Machine-learning estimates, not calculations

P63/m Nb3Se4(10-10) on Pa-3 MgTe2(100) | ML-predicted r2SCAN+rVV10 (remark: this method failed a lab check: work of separation) | work of separation: 1.12 J/m²